* Pbcn BiVO4(010) on Pm-3m Ca3SnO(110): ML-r²SCAN+rVV10 (remark: this method failed a lab check) interface separation energy 1.4 J m-2
* Bi$_2$Sc (space group I4/mmm): ML-PBEsol+SOC ρ(300 K) 32 uOhm cm
* CuHgMn$_2$O$_6$ (space group C2/m): ML-r²SCAN+U, with HSE06's ε∞ static relative permittivity 10
* As$_3$NbS$_2$Se$_2$ (space group Cmm2), vacancy on the S sublattice, at the defect's most favorable μ limit: ML-r²SCAN with HSE06 band edges (remark: further charges may be stable) energy of defect formation with the Fermi level at the gap centre 1.4 eV
* Gd$_2$GeLa$_2$O$_6$ (space group Pnma), Gd diffusion via vacancies, ion charge: 3, path: the easiest: ML-r²SCAN+U on a learned potential's paths migration energy 2.6 eV
* CaZrO$_3$–BaSnO$_3$ heterointerface on BaSn$_{0.75}$Ge$_{0.25}$O$_3$(001): an ML model of a dielectric-dependent hybrid+SOC (remark: this method failed a lab check) valence band offset ΔE$_v$ (positive if lower in BaSnO$_3$) 0.2 eV
* CdGa2Bi2 (space group I4/mmm): ML-r²SCAN+rVV10 estimated bandgap 0.0 eV
* non-crystalline P–Sc–O (19.6 at.% P, 12.5 at.% Sc and 67.8 at.% O): ML-r²SCAN+rVV10 (remark: a learned potential made the glass) Young's modulus 66 GPa
* Ba3Nd3NbO10 (space group Cc): ML-DFT-r2SCAN E$_{form}$ -3.4 eV atom⁻¹
* Ta$_5$B$_6$ contact on ZnS (110): ML-r²SCAN with HSE06 band edges (remark: this method failed a lab check) Schottky barrier height for electrons 1.3 eV
* C$_5$Lu$_4$Ni$_2$ (space group Pmm2): ML-r²SCAN, from the Fermi surface average plasma frequency 3.0 eV
* NiTe$_2$/monolayer WS$_2$ junction: ML-r²SCAN+rVV10 with HSE06 band edges (remark: this method failed a lab check) Schottky barrier height for electrons 0.8 eV
* Ba$_3$O$_{18}$S$_9$Se$_2$V$_6$Zn$_3$ (space group P1): ML-DD-RSH-CAM with spin-orbit coupling estimated bandgap 2.9 eV
* La6Sb2As3Se (space group C2/m): ML-r²SCAN+rVV10 plasma frequency ω$_p$ 2.8 eV
* O$_8$P$_2$PtSn (space group C2/m): ML-DFT-r2SCAN m$_h$* 4 mₑ
* non-crystalline GaGeTeSe (atomic ratio Ga:Ge:Te:Se = 8:34:10:48): an ML model of a learned potential mass density ρ$_m$ 4.7 g/cm^3